Estimates, from a fitted model

For each compound: ML-estimated average volume per atom [Å³ per atom]; ML-estimated formation enthalpy [eV/atom]
NpRh4Al8, 15.67, -0.82
KThAgS3, 25.8, -1.60
La3USb5, 29.4, -1.12
U2Cr1.94Sr0.06N2O17, 16.20, -1.82
SrU2Se6, 25.8, -1.51
UFe4P2H6O15, 10.72, -1.91
NOU, 13.18, -2.57